Approximate values from a learned model for real and hypothetical materials

compound, functional, remark, hole barrier from the first layer into the second [eV]
In0.0625Ga0.9375Sb/MgS0.375Te0.625 on InP0.75Sb0.25(001), ML-HSE06 + SOC, this method failed a lab check, 1.62
"InSb₀.₁₂₅As₀.₈₇₅/In₀.₅₆₂₅Al₀.₄₃₇₅As₀.₁₂₅Sb₀.₈₇₅ heterojunction, coherently strained to (001)-oriented InAs", ML-HSE06 + SOC, this method failed a lab check, -0.38
"AlP₀.₃₇₅As₀.₆₂₅/AlP heterojunction, coherently strained to (001)-oriented In₀.₁₂₅Al₀.₈₇₅As", ML-HSE06 + SOC, this method failed a lab check, 0.20
"Mg₀.₁₂₅Cd₀.₁₂₅Zn₀.₇₅O/Ga₀.₆₈₇₅Al₀.₃₁₂₅N heterojunction, coherently strained to (0001)-oriented GaN", ML-HSE06 + SOC, this method failed a lab check, 0.27
"Ga₀.₁₂₅Al₀.₈₇₅As/In₀.₁₈₇₅Ga₀.₈₁₂₅As₀.₈₇₅Sb₀.₁₂₅ heterojunction, coherently strained to (001)-oriented GaAs", ML-HSE06 + SOC, this method failed a lab check, -0.80
"Ge/In₀.₂₅Ga₀.₇₅P₀.₅Sb₀.₅ heterojunction, coherently strained to (110)-oriented Ge", ML-HSE06 + SOC, this method failed a lab check, 0.06
"In₀.₃₁₂₅Ga₀.₆₈₇₅As₀.₇₅Sb₀.₂₅/Al₀.₁₂₅In₀.₈₇₅P heterojunction, coherently strained to (110)-oriented InP", ML-HSE06 + SOC, this method failed a lab check, 0.77
"GaAs/InAs heterojunction, coherently strained to (001)-oriented InP", ML-HSE06 + SOC, this method failed a lab check, 0.01
"In₀.₄₃₇₅Ga₀.₅₆₂₅As₀.₈₁₂₅P₀.₁₈₇₅/Al₀.₂₅In₀.₇₅As heterojunction, coherently strained to (001)-oriented InAs", ML-HSE06 + SOC, this method failed a lab check, 0.22
"InP₀.₂₅As₀.₇₅/In₀.₈₁₂₅Al₀.₁₈₇₅As₀.₉₃₇₅P₀.₀₆₂₅ heterojunction, coherently strained to (001)-oriented InP₀.₈₇₅Sb₀.₁₂₅", ML-HSE06 + SOC, this method failed a lab check, 0.06
"Mg₀.₃₇₅Hg₀.₆₂₅S/In₀.₄₃₇₅Ga₀.₅₆₂₅As₀.₄₃₇₅P₀.₅₆₂₅ heterojunction, coherently strained to (001)-oriented InP", ML-HSE06 + SOC, this method failed a lab check, -0.90
"In₀.₁₈₇₅Al₀.₇₅Ga₀.₀₆₂₅As/Ga₀.₇₅Al₀.₂₅As heterojunction, coherently strained to (001)-oriented GaAs", ML-HSE06 + SOC, this method failed a lab check, -0.21
"Ge₀.₉₆₈₇₅Si₀.₀₃₁₂₅/Ge₀.₄₀₆₂₅Si₀.₅₉₃₇₅ heterojunction, coherently strained to (110)-oriented GaAs", ML-HSE06 + SOC, this method failed a lab check, 0.36
"ZnTe₀.₅S₀.₅/Al₀.₅In₀.₅P heterojunction, coherently strained to (001)-oriented AlAs₀.₃₁₂₅P₀.₆₈₇₅", ML-HSE06 + SOC, this method failed a lab check, 0.40
InAs0.625P0.375/In0.6875Ga0.3125As0.6875P0.3125 on InP(110), ML-HSE06 + SOC, this method failed a lab check, 0.08
"Ge/Ga₀.₈₇₅Al₀.₁₂₅As heterojunction, coherently strained to (001)-oriented Si₀.₅Ge₀.₅", ML-HSE06 + SOC, this method failed a lab check, 0.66
"CdS/Al₀.₂₅Ga₀.₇₅As₀.₅P₀.₅ heterojunction, coherently strained to (110)-oriented InP", ML-HSE06 + SOC, this method failed a lab check, -1.31
"In₀.₄₃₇₅Ga₀.₅₆₂₅As₀.₆₂₅P₀.₃₇₅/InP₀.₃₇₅As₀.₆₂₅ heterojunction, coherently strained to (001)-oriented In₀.₂₅Ga₀.₇₅As", ML-HSE06 + SOC, this method failed a lab check, -0.18
"GaSb/InSb₀.₃₇₅P₀.₆₂₅ heterojunction, coherently strained to (001)-oriented In₀.₃₇₅Al₀.₆₂₅Sb", ML-HSE06 + SOC, this method failed a lab check, 0.37
"Ga₀.₉₃₇₅In₀.₀₆₂₅As/AlP₀.₆₈₇₅As₀.₃₁₂₅ heterojunction, coherently strained to (110)-oriented GaAs", ML-HSE06 + SOC, this method failed a lab check, 0.84
"Ge₀.₆₅₆₂₅Si₀.₃₄₃₇₅/Ga heterojunction, coherently strained to (001)-oriented AlP₀.₈₁₂₅Sb₀.₁₈₇₅", ML-HSE06 + SOC, this method failed a lab check, 0.01
"CdSe/InAs₀.₅₆₂₅P₀.₁₈₇₅Sb₀.₂₅ heterojunction, coherently strained to (110)-oriented CdTe", ML-HSE06 + SOC, this method failed a lab check, -0.89
"Ge₀.₇₅Si₀.₂₅/Si₀.₆₂₅Ge₀.₂₅Sn₀.₁₂₅ heterojunction, coherently strained to (001)-oriented Al₀.₅Ga₀.₅P", ML-HSE06 + SOC, this method failed a lab check, 0.09
"Cd₀.₃₇₅Zn₀.₆₂₅Se/MgSe heterojunction, coherently strained to (001)-oriented GaAs", ML-HSE06 + SOC, this method failed a lab check, 0.87
"GaSb₀.₄₃₇₅As₀.₅₆₂₅/Al₀.₈₁₂₅In₀.₁₈₇₅Sb heterojunction, coherently strained to (001)-oriented InAs₀.₄₃₇₅P₀.₅₆₂₅", ML-HSE06 + SOC, this method failed a lab check, -0.04
"MgSe₀.₈₁₂₅S₀.₁₈₇₅/Hg₀.₃₇₅Mg₀.₆₂₅S₀.₆₂₅Se₀.₃₇₅ heterojunction, coherently strained to (001)-oriented AlP", ML-HSE06 + SOC, this method failed a lab check, -0.39
"In₀.₃₇₅Al₀.₃₇₅Ga₀.₂₅As₀.₆₈₇₅P₀.₃₁₂₅/Zn₀.₅Cd₀.₅S₀.₁₂₅Se₀.₆₂₅Te₀.₂₅ heterojunction, coherently strained to (001)-oriented InP", ML-HSE06 + SOC, this method failed a lab check, 0.28
Si0.53125Ge0.34375Sn0.125/Si0.625Ge0.375 on Si(001), ML-HSE06 + SOC, this method failed a lab check, 0.40
"Al₀.₆₈₇₅Ga₀.₃₁₂₅As₀.₆₈₇₅P₀.₃₁₂₅/Ga₀.₉₃₇₅Al₀.₀₆₂₅As heterojunction, coherently strained to (001)-oriented GaAs", ML-HSE06 + SOC, this method failed a lab check, -0.47
"AlSb/Ge heterojunction, coherently strained to (001)-oriented InAs₀.₆₂₅P₀.₃₇₅", ML-HSE06 + SOC, this method failed a lab check, -0.49
"Ge/Ge₀.₁₈₇₅Si₀.₈₁₂₅ heterojunction, coherently strained to (001)-oriented Si₀.₃₇₅Ge₀.₆₂₅", ML-HSE06 + SOC, this method failed a lab check, 0.64
"InSb₀.₉₃₇₅As₀.₀₆₂₅/InAs heterojunction, coherently strained to (001)-oriented InP", ML-HSE06 + SOC, this method failed a lab check, 1.00